ML estimates for real and hypothetical materials:

compound & theory & remark & Young's modulus [GPa] \\
\hline
amorphous Te41Ge22As20Sb17 & ML-r2SCAN+rVV10 & a learned potential made the glass & 25.8 \\
amorphous B2O3-SiO2-Al2O3 (32.2 mol% B2O3 and 4.8 mol% Al2O3, balance SiO2) & ML-r2SCAN+rVV10 & a learned potential made the glass & 42.4 \\
amorphous B2O3-SiO2-BaO (34.2 mol% B2O3 and 18.8 mol% BaO, balance SiO2) & ML-r2SCAN+rVV10 & a learned potential made the glass & 41.6 \\
amorphous Ni55Si38H7 (2.342 g/cc) & ML-r2SCAN+rVV10 & a learned potential made the glass & 155 \\